* Cu3AlGeS5 in P1, #1: ML-r²SCAN+rVV10 isotopically pure average lattice thermal conductivity at room temperature (r2SCAN, BTE) 6.9 W/(m·K)
* PuOCl2(103) slab in Immm, #71: ML-r²SCAN+rVV10 valence band maximum below the vacuum level 7.22 eV